ML-DFT-HSE06 gives LiLa(CO<sub>3</sub>)<sub>2</sub> (C2/c, #15) a predicted E<sub>g</sub> of 6.68 eV. ML-DFT-HSE06 gives langasite-type La<sub>3</sub>Ga<sub>5</sub>SnO<sub>14</sub> a predicted E<sub>g</sub> of 5.16 eV.